{"compound": "Ba2CuRuO6 (barium copper ruthenium oxide)", "space_group": "P4/mmm, #123", "method": "ML-r²SCAN", "predicted energy band gap [eV]": 0.00}
{"compound": "lanthanum aluminate (100) [Pm-3m]/lutetium oxide (110) [Ia-3]", "method": "ML-r²SCAN+rVV10 with HSE06 band edges", "ΔEv (LaAlO3 relative to Lu2O3) [eV]": 0.06}
{"compound": "Ba0.5Sr0.5ZrO3/SrHf0.75Sn0.25O3 on Ba0.5Sr0.5HfO3(001)", "method": "an ML model of a dielectric-dependent hybrid + spin-orbit coupling", "remark": "this method failed a lab check", "ΔEc (SrHf0.75Sn0.25O3 relative to Ba0.5Sr0.5ZrO3) [eV]": 0.91}
{"compound": "Sr3La3RuPtRh2", "space_group": "Cmce, #64", "method": "ML-r²SCAN", "formation enthalpy [eV per atom]": -0.51}
{"compound": "Sr8Ca6Tm6Ga8O35", "space_group": "C2/m, #12", "method": "ML-r²SCAN", "remark": "4f levels left out", "predicted energy band gap [eV]": 4.05}
{"compound": "Ag", "space_group": "P63/mmc, #194", "system": "silicon dissolved at low concentration", "method": "ML-r²SCAN", "enthalpy of solution from the pure element [eV]": 0.79}
{"compound": "Tl2ScAlCl6 (thallium scandium aluminum chloride)", "space_group": "R-3, #148", "method": "ML-r²SCAN+rVV10", "electron effective mass m* [m₀]": 1.42}
{"compound": "C10H16N2O4", "space_group": "P21", "system": "neutral C vacancy, C-rich", "method": "ML-r²SCAN", "formation energy E_f [eV]": 0.27}